Estimated by a model fitted to DFT

crystal & method & remark & result \\
\hline
Pnma SrRuO$_3$(100) deposited on I4/mmm TaNi$_2$(001) & surrogate r2SCAN+rVV10 & - & work per unit area to separate the interface into two free surfaces 2.9 J/m² \\
Pm-3m CuAu3(100) on C2/m Pt3Si(110) & surrogate r2SCAN+rVV10 & - & work per unit area to separate the interface into two free surfaces 3.13 J/m² \\
P-6m2 MoP(10-10) on I41/a CaMoO4(112) & surrogate r2SCAN+rVV10 & this method failed a lab check: work of separation & work per unit area to separate the interface into two free surfaces 0.53 J/m² \\
Cmcm SrSn(010) deposited on Pm$\bar{3}$m TmAu(111) & surrogate r2SCAN+rVV10 & - & work per unit area to separate the interface into two free surfaces 1.41 J/m² \\
P4/nmm ZrS(001) deposited on Fd$\bar{3}$m La$_2$Sn$_2$O$_7$(100) & surrogate r2SCAN+rVV10 & this method failed a lab check: work of separation & work per unit area to separate the interface into two free surfaces 0.99 J/m² \\
I4/m Ti$_5$Se$_4$(100) deposited on I4/mmm NbPd$_3$(001) & surrogate r2SCAN+rVV10 & - & work per unit area to separate the interface into two free surfaces 1.87 J/m² \\
Fe(110) on SiC(11−20) (4H structure) & surrogate r2SCAN+rVV10 & this method failed its lab check & reversible work per unit area to separate the interface into two free surfaces 3.71 J/m² \\
P63/m Nb3S4(11-20) on Pmc21 AlInN2(010) [wurtzite (10-10)] & surrogate r2SCAN+rVV10 & this method failed a lab check: work of separation & work per unit area to separate the interface into two free surfaces 1.32 J/m² \\
Pnnm FeAs2(010) on P42/mnm MnO2(101) & surrogate r2SCAN+rVV10 & - & work per unit area to separate the interface into two free surfaces 1.46 J/m² \\
P4/mmm CuAu(001) deposited on I$\bar{4}$2d CdSnAs$_2$(110) & surrogate r2SCAN+rVV10 & this method failed a lab check: work of separation & work per unit area to separate the interface into two free surfaces 1.98 J/m² \\
Pm$\bar{3}$n V$_3$Sb(111) deposited on P6$_3$/mmc Pt$_2$Si$_3$(0001) & surrogate r2SCAN+rVV10 & - & work per unit area to separate the interface into two free surfaces 4.11 J/m² \\
Fm$\bar{3}$m ZrC(100) deposited on Pbam Ca$_2$SnO$_4$(101) & surrogate r2SCAN+rVV10 & this method failed a lab check: work of separation & work per unit area to separate the interface into two free surfaces 1.27 J/m² \\
Fm$\bar{3}$m PrH$_2$(110) deposited on P6$_3$/mcm Hf$_5$Al$_3$N(10$\bar{1}$0) & surrogate r2SCAN+rVV10 & - & work per unit area to separate the interface into two free surfaces 1.78 J/m² \\
I4/mmm Mn$_2$Au(001) deposited on P$\bar{3}$m1 CaZn$_2$As$_2$(10$\bar{1}$1) & surrogate r2SCAN+rVV10 & this method failed a lab check: work of separation & work per unit area to separate the interface into two free surfaces 1.65 J/m² \\
P4/nmm HfSiS(001) deposited on Fm$\bar{3}$m YP(100) & surrogate r2SCAN+rVV10 & - & work per unit area to separate the interface into two free surfaces 0.51 J/m² \\
Fm$\bar{3}$m Ag(111) deposited on Fd$\bar{3}$m Fe$_3$O$_4$(111) & surrogate r2SCAN+rVV10 & - & work per unit area to separate the interface into two free surfaces 2.02 J/m² \\